Estimates for ideal, clean interfaces

At the surrogate r²SCAN+rVV10 level, a cubic TiTc(110)/hexagonal Nd(0001) junction shows an ideal work of separation (W_sep) of 3.2 J m⁻².
According to surrogate r²SCAN+rVV10, a TiSi2(010) [Cmcm]/orthorhombic NiGe(011) junction has an ideal work of separation (W_sep) of 2.9 J m⁻².